# ML estimates for possibly hypothetical materials (not first-principles results)

1. TiPb(AsO3)2 (P-1): ML-r2SCAN shifted to the HSE06 gap predicted absorption onset energy minus bandgap 0.187 eV
2. rhombohedral Ga3O7P (R3m, rhombohedral), (11-20) surface plane, from the bulk band edges: ML-HSE06 conduction band minimum below the vacuum level 3.81 eV
3. rhombohedral F6NiTi (R-3m, rhombohedral): ML-r2SCAN+U density of states effective mass of holes 18.4 m_e
4. orthorhombic AlNa5O4 (Pbca, orthorhombic), (001) surface plane, from the bulk band edges: ML-r2SCAN conduction band minimum below the vacuum level 0.23 eV
5. tetragonal Ce2N2Se (I4/mmm, tetragonal): ML-r2SCAN shifted to the HSE06 gap index of refraction at 589 nm for light polarized perpendicular to the c-axis 4.32
6. AgGaS2 (I-42d), V on Ga's site, in the growth that favours it most: ML-r2SCAN with HSE06 band edges (remark: further charges may be stable) energy of formation for net charge +2 with the electron chemical potential at the VBM -0.13 eV
7. tetragonal C2Ge6Mn14Sc6Sr3 (P4/mbm, tetragonal): ML-r2SCAN reflectivity at 633 nm 48.0 %
8. SrSnS3 (Pnma), Cl on S's site: ML-r2SCAN with HSE06 band edges (remark: further charges may be stable) acceptor level (0/-1) below Ec 0.03 eV